Approximate values from a learned model for possibly hypothetical materials (not simulated directly):

formula & functional & remark & density ρ [g/cm^3] \\
\hline
amorphous Zr49C21B23Ir7 & ML-r2SCAN & a learned potential made the glass & 7.15 \\
amorphous Si81Y13Ca6 oxynitride with 75% N & ML-r2SCAN+rVV10 & a learned potential made the glass & 3.28 \\
amorphous 39.5Nb2O5-21Ta2O5-31.9ZrO2-7.6Y2O3 (mol%) & ML-r2SCAN+rVV10 & a learned potential made the glass & 5.51 \\
amorphous 63.3TiO2-25.6HfO2-11.1Al2O3 (mol%) & ML-r2SCAN+rVV10 & a learned potential made the glass & 5.26 \\
amorphous Te52Al35Zr13 oxide & ML-r2SCAN+rVV10 & a learned potential made the glass & 4.79 \\
amorphous Sr55K27P10Na8 oxide & ML-r2SCAN+rVV10 & a learned potential made the glass & 3.92 \\
amorphous 69.3ZnO·21.6In2O3·9.2Ga2O3 & ML-r2SCAN+rVV10 & a learned potential made the glass & 6.03 \\
amorphous B48Li38Al14 oxide & ML-r2SCAN+rVV10 & a learned potential made the glass & 2.23 \\